Source of all values: a machine-learned model estimating the named method's output, not calculations or measurements. Some random noise has been added.

As for a complex of an extra Mn atom between lattice sites and the Au interstitial at nearest-neighbour separation in TiO2 (P42/mnm), the binding energy (neutral pair relative to its separate neutral parts, positive if bound) with surrogate HSE06 comes out at 2.2 eV.
Note that the surrogate HSE06 neutral-state binding energy for Sr occupying one Si site and the Cl_i defect in adjacent positions in the SiC (F-43m) lattice is 2.04 eV.
What does surrogate HSE06 give for the pairing energy (isolated neutral defects minus neutral pair, positive if bound) of a single B atom replacing Si and one Nb atom in an interstitial position in adjacent positions in the Si3N4 lattice? 4.8 eV.
What does surrogate HSE06 give for the association energy (energy released on pairing, with all species neutral) of Bi occupying one Ga site in the first coordination shell of an extra S atom between lattice sites in zinc-blende GaP? about 2.1 eV.
The value we adopt for the surrogate HSE06 neutral-pair binding energy of one Ru atom in an interstitial position with the Ga_Si substitutional defect as its nearest neighbour in 4H-SiC is 3.37 eV.
As for hafnon, HfSiO4 containing a single Zr interstitial and Nb at an interstitial site as nearest neighbours, the complex binding energy (sum of the two neutral formation energies minus that of the neutral pair) with surrogate HSE06 comes out at 1.2 eV.
For the nearest-neighbour configuration of F substituting for S and an interstitial Ru atom in bulk 2H-WS2, we find the surrogate HSE06 pairing energy (isolated neutral defects minus neutral pair, positive if bound) to be 0.2 eV.
In the surrogate HSE06 description of one Co atom in an interstitial position next to the O interstitial in ZnO, the neutral-pair binding energy (positive when the pair is more stable than its separate neutral parts) is about 3.39 eV.
Here the pair stabilization energy (energy saved by combining two neutral defects into a neutral complex) for the Zn-on-Ga substitution as a nearest neighbour of interstitial Ti in GaAs is given by surrogate HSE06 as about 1.70 eV.
If you need the neutral-state binding energy for zinc-blende InP with Hf at an interstitial site sitting right next to the H_P substitutional defect, surrogate HSE06 gives 2.09 eV.
